Output of a DFT surrogate for real and hypothetical materials.

NaMgSb (Pnma)
functional: ML-r2SCAN meta-GGA
maximum polar-mode LO frequency ω_LO: 273 1/cm